At the ML-r2SCAN+rVV10 level, triclinic BaMgSn2Se6 (P1) shows a bulk modulus B0 of 27.5 GPa.
According to ML-r2SCAN meta-GGA, Ag12Si3As (Im-3m) has a bulk modulus B0 of 104 GPa.